a-IGZO (Zn:Ga:In = 64:23:13) / ML-r²SCAN (remark: a learned potential made the glass) / static relative permittivity ε_r: 13
amorphous Si32Ge8Se60 / ML-r2SCAN with HSE06's shift (remark: a learned potential made the glass; this method failed a lab check) / predicted Tauc-plot optical bandgap: 2.1 eV